Within ML-r²SCAN with hybrid band edges, a-Ge0.7Si0.3O2 on top of 4H-SiC (remark: a learned potential made the glass; this method failed a lab check) is found to have a conduction band offset (Ge0.7Si0.3O2 relative to 4H-SiC) of 0.8 eV.

tetragonal SrAl2ThO6 in No. 123 was studied in ML-DFT-r2SCAN, where its effective hole mass equals 1.4 m0.